GeCr(BiO4)2 (P2_1/m) by ML-r2SCAN+U => Pugh's ratio B/G 2.09
Y2RhVGa (Imm2) by ML-r2SCAN => Pugh's ratio B/G 2.47
Sn2Mn3O8 (C2/m) by ML-r2SCAN+U => Pugh's ratio B/G 2.60
ErMgU (P-6m2) by ML-r2SCAN => Pugh's ratio B/G 1.52
In2Ge8Al (P4_2/mbc) by ML-r2SCAN => Pugh's ratio B/G 1.97
La3Zn2Sn (P-3m1) by ML-r2SCAN => Pugh's ratio B/G 2.32
In7CuBiSe3S2 (C2) by ML-r2SCAN+rVV10 => Pugh's ratio B/G 3.00
Ni15FeSi8O32 (C2/m) by ML-r2SCAN+U => Pugh's ratio B/G 2.17
Al7Zn2Sn3 (P-31m) by ML-r2SCAN => Pugh's ratio B/G 4.04
Th4VIr2PtRh4 (P4/mmm) by ML-r2SCAN => Pugh's ratio B/G 3.34
BaIr2GaSn (P4/nmm) by ML-r2SCAN => Pugh's ratio B/G 2.85
LiGdW2O8 (lithium gadolinium tungstate) (P2/c) by ML-r2SCAN => Pugh's ratio B/G 2.52
Ca4YNi2C5 (P4/mmm) by ML-r2SCAN => Pugh's ratio B/G 2.09
ZrSc2Sb (Cmcm) by ML-r2SCAN => Pugh's ratio B/G 1.73
Ir5Mn (P-62m) by ML-r2SCAN => Pugh's ratio B/G 2.21
Ta2Bi (I4/mcm) by ML-r2SCAN => Pugh's ratio B/G 2.67
FrClO4 (F-43m) by ML-r2SCAN => Pugh's ratio B/G 2.52
CaTmF6 (P-1) by ML-r2SCAN+U => Pugh's ratio B/G 2.32
Ti4Cu2AsP (P-3m1) by ML-r2SCAN => Pugh's ratio B/G 1.97
Na2Mo3Te3O16 (C2) by ML-r2SCAN => Pugh's ratio B/G 1.65
NdBiPb16S23 (P2_1/m) by ML-r2SCAN => Pugh's ratio B/G 2.04
Mn3Co5 (Cmmm) by ML-r2SCAN => Pugh's ratio B/G 1.63
YFeRh4Al2 (P4/mmm) by ML-r2SCAN => Pugh's ratio B/G 2.25
Sr2Sc4Zn5Ag8Ir2 (P-6m2) by ML-r2SCAN => Pugh's ratio B/G 3.08
Sr4TaIn4 (P-1) by ML-r2SCAN => Pugh's ratio B/G 1.94
CaMg4Rh2 (P4_2/mnm) by ML-r2SCAN => Pugh's ratio B/G 2.40
B2MgMoO6 (P-1) by ML-r2SCAN+U => Pugh's ratio B/G 2.13
AgNb2PS10 (C2/c) by ML-r2SCAN+rVV10 => Pugh's ratio B/G 2.10
MnNiAg2 (P4/mmm) by ML-r2SCAN => Pugh's ratio B/G 2.58
Hf4NiAl3 (Pmm2) by ML-r2SCAN => Pugh's ratio B/G 1.95
In2AlVO6 (P-6m2) by ML-r2SCAN => Pugh's ratio B/G 2.46
Co2ZrMg (Fm-3m) by ML-r2SCAN => Pugh's ratio B/G 1.43